Within ML-DFT (r2SCAN), Au$_{2}$Ba$_{3}$Ga$_{2}$In$_{8}$Y$_{3}$ (P$\bar{6}$) is found to have a real permittivity ε′ at 633 nm of -2.2.